formula	space group	theory	ε<sub>inf</sub>
Rb4KLiGa2F12	R-3m	ML-HSE06	2.03